At the ML-r²SCAN+rVV10 level, a (301)-oriented surface of Na3C(N3) (#127) shows a surface energy σ of 0.62 J/m2. At the ML-HSE06+SOC level, the interface of Al0.5Ga0.5As0.125P0.875 with Ga0.75Al0.25P, (001) orientation, at the in-plane lattice constant of AlAs0.125P0.875 (remark: this method failed a lab check) shows a valence-band offset (Al0.5Ga0.5As0.125P0.875 minus Al0.25Ga0.75P) of -0.09 eV. At the ML-r2SCAN meta-GGA level, the In–C antisite pair in Mn4InGeC2 (#187) (charge: 0) shows a total energy change on exchanging the positions of two nearby atoms of 3.33 eV. According to an ML model of the study of adsorption in HSE06+D4 (starting from r²SCAN's structures), a (11-2)-oriented surface of Pd-Co compound PdCo2 (#12) has an E_ads(H) from HSE06+D4 of -0.61 eV.